Machine-learned estimates follow: all values approximate what the named method would give, and none is a calculation or measurement. Some random noise has been added.

We consider S at the Si position adjacent to an interstitial Hf atom in zinc-blende SiGe (ordered alloy phase), for which the ML-HSE binding energy (positive if they attract) (between neutral defects) is 2.01 eV.
In ML-r²SCAN+rVV10, the interfacial work of separation (both surfaces relaxed, impurity retained by the one that binds it more strongly) associated with the interface between Tl(0001) and B-ended TaB2(0001) containing a sheet density of 1.2e15 silicon atoms per cm² (remark: this method has passed no lab check, and failed one on pairs that react) is about 1.0 J m⁻².
The ML-r²SCAN functional places the interfacial dopant segregation energy for an interface between NiSi2 (fluorite type) and Ge(110) containing carbon at a site normally held by Ge (remark: an idealized interface) at 0.22 eV.
Property: binding energy (positive if they attract) (between neutral defects); system: La on Ge's site next to Nb on Ge's site in diamond-cubic Ge (Fd-3m); ML-HSE value: 2.9 eV.
Method: ML-HSE; property: binding energy of the complex for neutral pair from neutral constituents (positive if bound); structure: a defect pair of substitutional Sb and Ru at an interstitial site (Sb_Ge–Ruᵢ) in diamond-cubic Ge; value: 0.6 eV.
With exchange and correlation described by ML-HSE, the binding energy (positive if they attract) (between neutral defects) for Al on Ge's site next to interstitial Zr in diamond-cubic Ge (Fd-3m) is 1.6 eV.
Here the interfacial segregation energy for the iron interstitial at the interface between Tl (hcp) and Ge(111) (remark: an idealized interface) is given by ML-r²SCAN as -1.2 eV.
Result for the Pt(001)/MgO(110) interface with carbon at a dose of 6.0e14 cm^-2 (remark: not checked against measurements), ML-r²SCAN level, interfacial work of separation: about 1.4 J m⁻².
The ML-HSE data give the binding energy (neutral defects, isolated defects minus complex) for the Cu_i-Pd_Ti associate in anatase titanium dioxide as 3.1 eV.
